Estimates from a network trained on simulations for possibly hypothetical materials

Formula  Space group  Method  Hole effective mass along the c axis [m₀]
Rb₂SrBeH₆  P222₁, no. 17  ML-r2SCAN  3
Ti₃GaFeSiO₉  R-3, no. 148  ML-r2SCAN+U  22
Ba₂LaNbO₆  C2/m, no. 12  ML-r2SCAN  2.4
ZnPa₄O₁₁  Cc, no. 9  ML-r2SCAN  2.7